Estimated by a model fitted to DFT

1. cubic yttria (Ia3̄), (Be_Y + Feᵢ) complex: ML-estimated HSE06 binding energy Eb (positive = bound) for (Be_Y-Feᵢ)••• formed from Be_Y× + Feᵢ••• 1.51 eV
2. hafnia (Pca2₁), (P_O + V_O) complex: ML-predicted HSE06 binding energy Eb (positive = bound) for Fermi level in the middle of the gap 1.55 eV
3. α-gallium(III) nitride, (C_Ga + Re_Ga) complex: estimated HSE06 binding energy Eb (positive = bound) for neutral pair from neutral constituents 1.3 eV
4. sinoite (disilicon dinitride oxide), (Fe_Si + Crᵢ) complex: ML-predicted HSE06 binding energy Eb (positive = bound) for (Fe_Si-Crᵢ)× formed from Fe_Si′ + Crᵢ• 1.81 eV
5. alpha-quartz SiO2 (P3221), Ca on Si's site next to interstitial N: ML-estimated HSE06 binding energy Eb (positive = bound) for (Ca_Si-Nᵢ)• formed from Ca_Si× + Nᵢ• 3 eV
6. α-aluminum oxide, (Cu_Al + Nb_Al) complex: ML-HSE06 binding energy Eb (positive = bound) for (Cu_Al-Nb_Al)× formed from Cu_Al′ + Nb_Al• 1.97 eV
7. bixbyite In2O3 (Ia-3), Sb on In's site next to W on In's site: ML-HSE06 binding energy Eb (positive = bound) for (Sb_In-W_In)••••• formed from Sb_In•• + W_In••• -1.84 eV
8. zinc blende gallium(III) phosphide, (Hf_Ga + Hᵢ) complex: ML-predicted HSE06 binding energy Eb (positive = bound) for (Hf_Ga-Hᵢ)× formed from Hf_Ga• + Hᵢ′ 0.97 eV
9. alpha-quartz GeO2 (P3121), interstitial Fe next to interstitial H: ML-predicted HSE06 binding energy Eb (positive = bound) for (Feᵢ-Hᵢ)× formed from Feᵢ× + Hᵢ× 1.12 eV
10. C (Fd-3m), interstitial Cl next to interstitial Cr: surrogate HSE06 binding energy Eb (positive = bound) for Fermi level in the middle of the gap 2.39 eV
11. wurtzite aluminum nitride (P6₃mc), (Na_Al + Feᵢ) complex: estimated HSE06 binding energy Eb (positive = bound) for neutral pair from neutral constituents 4.81 eV
12. zinc blende gallium(III) arsenide (F4̄3m), (Se_As + Ti_Ga) complex: ML-estimated HSE06 binding energy Eb (positive = bound) for neutral pair from neutral constituents 0.18 eV
13. β-silicon nitride, (C_N + C_Si) complex: ML-estimated HSE06 binding energy Eb (positive = bound) for (C_N-C_Si)••• formed from C_N• + C_Si• + h⁺ 2.27 eV
14. rhombohedral LAO (R3̄c), (Ta_La + Zr_La) complex: estimated HSE06 binding energy Eb (positive = bound) for (Ta_La-Zr_La)• formed from Ta_La× + Zr_La• 0.24 eV
15. baddeleyite (zirconium dioxide), (Ti_Zr + Liᵢ) complex: estimated HSE06 binding energy Eb (positive = bound) for (Ti_Zr-Liᵢ)′ formed from Ti_Zr′ + Liᵢ× 0.81 eV
16. α-beryllia, (Coᵢ + Naᵢ) complex: surrogate HSE06 binding energy Eb (positive = bound) for Fermi level at the valence band maximum -1.79 eV